Crystal & Space group & System & Method & Result \\
\hline
AuScS2 & R3m & - & ML-r²SCAN & average LTC at 300 K excluding isotope scattering, from r2SCAN Boltzmann transport calculations 2.95 W m-1 K-1 \\
triclinic CuRb$_{2}$As$_{4}$Se$_{6}$S$_{2}$ & #2 & - & ML-r²SCAN+rVV10 & average LTC at 300 K excluding isotope scattering, from r2SCAN Boltzmann transport calculations 0.48 W m-1 K-1 \\
orthorhombic Be$_{4}$Li$_{3}$NaAs$_{4}$ & #62 & evaluated at temperature T = 300 K & ML-r²SCAN & κ$_{L}$ (isotopically pure) 4.2 W m-1 K-1 \\
orthorhombic BaV$_{2}$O$_{6}$ (barium metavanadate) & #21 & evaluated at temperature T = 300 K & ML-r²SCAN+U & κ$_{L}$ (isotopically pure) 1.29 W m-1 K-1 \\
La2GdAlO6 & Cmc21 & at 300 K & ML-r²SCAN & κ$_{L}$ (isotopically pure) 3.20 W m-1 K-1 \\
monoclinic Ni$_{8}$V$_{3}$PH$_{4}$O$_{20}$ & #11 & evaluated at temperature T = 300 K & ML-r²SCAN & κ$_{L}$ (isotopically pure) 7.0 W m-1 K-1 \\
rhombohedral ScLa$_{3}$O$_{6}$ & #148 & - & ML-r²SCAN & average LTC at 300 K excluding isotope scattering, from r2SCAN Boltzmann transport calculations 5.6 W m-1 K-1 \\
orthorhombic Zn$_{3}$SeS$_{2}$ & #43 & - & ML-r²SCAN+rVV10 & average LTC at 300 K excluding isotope scattering, from r2SCAN Boltzmann transport calculations 16.1 W m-1 K-1 \\
monoclinic MgSeO$_{3}$ (magnesium selenite) & #14 & - & ML-r²SCAN & average LTC at 300 K excluding isotope scattering, from r2SCAN Boltzmann transport calculations 6.3 W m-1 K-1 \\
orthorhombic GaLuSrNaH$_{9}$ & #57 & evaluated at temperature T = 300 K & ML-r²SCAN & κ$_{L}$ (isotopically pure) 2.52 W m-1 K-1 \\
monoclinic Cd$_{3}$Rb$_{2}$Cl$_{8}$ & #12 & evaluated at temperature T = 300 K & ML-r²SCAN+U+rVV10 & κ$_{L}$ (isotopically pure) 0.87 W m-1 K-1 \\
cubic Al$_{6}$Ba$_{4}$O$_{12}$S & #217 & evaluated at temperature T = 300 K & ML-r²SCAN & κ$_{L}$ (isotopically pure) 1.90 W m-1 K-1 \\
triclinic SnSr$_{2}$O$_{2}$Se$_{2}$ & #2 & evaluated at temperature T = 300 K & ML-r²SCAN & κ$_{L}$ (isotopically pure) 2.10 W m-1 K-1 \\
monoclinic Al$_{2}$Zn$_{2}$PN$_{5}$ & #9 & evaluated at temperature T = 300 K & ML-r²SCAN & κ$_{L}$ (isotopically pure) 39 W m-1 K-1 \\
trigonal Zn$_{7}$Be$_{23}$C$_{3}$N$_{16}$ & #164 & evaluated at temperature T = 300 K & ML-r²SCAN & κ$_{L}$ (isotopically pure) 10.2 W m-1 K-1 \\
Ce3(PO4)4 & P3221 & - & ML-r²SCAN & average LTC at 300 K excluding isotope scattering, from r2SCAN Boltzmann transport calculations 1.52 W m-1 K-1 \\